Output of a DFT surrogate.

Q: What does ML-r2SCAN+rVV10 give for Mg2Bi17Pt3Rh4 [Aea2]?
A: The product of resistivity and mean free path is 32 ×10⁻¹⁶ Ω m².